Estimates, from a fitted model

Columns: ML-estimated thermal conductivity [W/m·K]; ML-estimated Debye temperature θ_D [K]; ML-estimated Hill shear modulus [gigapascals]; ML-estimated linear thermal expansivity [10⁻⁶ K⁻¹]; ML-estimated Young's modulus [GPa]
TbBiHg is 3.70, 163, 27.4, 14.8, 71
GdAgO2 is 4.71, 257, 31.1, 4.8, 80
Cr0.02Ge0.98Te (R3m) is 1.76, 213, 20.5, 14.7, 54
Sn₂Mn₃Te₆ is 1.17, 151, 15.5, 13.3, 39
LuLi₃P₂S₈ (P3̄) is 1.35, 277, 17.1, 16.2, 43
K₆Rb₂MnH₂₄W₆O₃₆ is 1.13, 270, 13.2, 23.0, 34
AgInSeS is 0.83, 184, 14.6, 5.3, 40
Zn2KGaSe4 is 1.42, 216, 16.7, 16.8, 44
Be₃Li₆Na₃Sb₃As₂ is 2.90, 312, 23.2, 23.0, 55
Ba2AlTaO6 is 4.49, 482, 102, 8.3, 260
K9BeTe8SbHg is 0.468, 143, 7.8, 30.2, 20
Bi₂Li₃I₆Br₃ is 0.346, 135, 8.2, 32.3, 21
Pr₀.₁La₀.₉ScO₃ is 3.45, 521, 86, 9.0, 220
Y₁.₄₈La₀.₅₂Se₃ is 1.18, 246, 29.2, 12.4, 75
Pd₃Ge₂Se₆ (P3̄1c) is 2.90, 187, 17.6, 12.5, 46
ScSF is 5.6, 443, 44.1, 10.0, 110
Cr₁₀Mg₆Hf₃Rb₂S₂₈ is 1.77, 314, 31.1, 9.6, 79
CaSr₅S₆ is 5.1, 332, 35.8, 13.8, 90
SrCd2Ga2 is 40.5, 240, 27.6, 20.1, 70
Gd₃RbSe₅ (Pnnm) is 1.13, 195, 21.8, 14.8, 54
Co₀.₇₅Ni₀.₂₅SbS is 4.41, 382, 68, 10.9, 170
CuLi₃PCO₇ is 2.27, 488, 32.0, 15.4, 80
Sn₂Ni₂Sr is 20.4, 229, 26.5, 16.1, 70
Rb4Ti3Te9 is 0.59, 135, 9.7, 26.5, 25